Rough figures, taken from calculations and perturbed at random.

The approximate HSE06 functional places the migration barrier (in all three dimensions) for C_i diffusion in zinc blende BN (neutral) at about 1.7 eV.
For the (Vac_As–Ga_As) defect complex in GaAs (remark: Ga_As–v_As can rearrange into a lower defect; v_As can rearrange into a lower defect), the approximate HSE06 binding energy (positive if they attract) (between neutral defects) is about 0.8 eV.
Approximate r2SCAN+rVV10 unrelaxed work of separation for monolayer InSe in contact with Pb(111): 0.6 J/m².
Density functional theory with approximate r2SCAN+rVV10 with HSE06 band edges puts the valence offset (film less substrate) for the cubic BaZrO3(110)/monoclinic PbTi3O7(100) interface at -1.09 eV.
For the shift of the electron barrier for the a-Ti0.50Si0.50/Si contact with Si-site S in the film (wide sample #6, site #10, neighbors 5 × Ti, 3 × Si), the approximate HSE06 + SOC value is -0.03 eV.
When the cubic K2O(110)/monoclinic LaTaO4(100) interface is treated with approximate r2SCAN+rVV10 with HSE06 band edges, the valence offset (film less substrate) is 2.50 eV.
With exchange and correlation described by approximate r2SCAN+rVV10 with HSE06 band edges, the electron barrier from the lower sheet into the upper for the 2D heterostructure phosphorene/PbBi2Te4 is 1.34 eV.
[approximate HSE06] The binding energy (positive if they attract) (between neutral defects) for the (C_B–Al_B) defect complex in hexagonal BN is 0.16 eV.
Approximate HSE06 puts the top of the highest hop in which the guest moves for La migration by the vacancy mechanism in GeO2 (P42/mnm, rutile, on Ge's site, paired with a vacancy of Ge, charge -5) at 1.2 eV.
Within approximate r2SCAN+rVV10 with HSE06 band edges, the hole barrier from the lower sheet into the upper for the 2D heterostructure PtTeSe/WTeS (remark: this method failed a lab check: barrier for holes) comes to -0.5 eV.
In the approximate r2SCAN (VASP, relaxed) description of Si-site Se at the junction of amorphous Co0.50Si0.50 with Si (sample no. 2, layer 1, site no. 1, local environment: 1 Co, 3 Si), the shift of the electron barrier is -0.37 eV.
For a system consisting of the (N_O–Ga_Sn) defect complex in tetragonal rutile SnO2, the approximate HSE06 metastable transition level above valence band (+1/0) is about 1.9 eV.
For H_i at the In0.5Ga0.5As/InP(001) heterointerface (1.43×10¹⁴/cm²), the approximate HSE06 segregation energy (from the interior of InP) is 0.03 eV.
We report the approximate r²SCAN segregation energy (from the interior of Ge) for the Si0.5Ge0.5/Ge(001) interface containing Li interstitials (0.78×10¹⁴/cm²) (remark: the alloy is an ordered stand-in) as -0.07 eV.
Here the binding energy (positive if they attract) (between neutral defects) for Al on Si's site next to Zr on Si's site in alpha-quartz SiO2 (P3221) is given by approximate HSE06 as about 0.39 eV.
Within approximate HSE06, the binding energy (positive if they attract) (between neutral defects) for the (C_i–Sb_Si) defect complex in Si comes to 0.9 eV.
